Surrogate-model predictions

theta-Al2O3, nearest-neighbour configuration of Sc at a site normally held by Al and N at a site normally held by O / estimated HSE06 (remark: shallow levels aren't counted) / +2/+1 ionization level above the VBM: 0.58 eV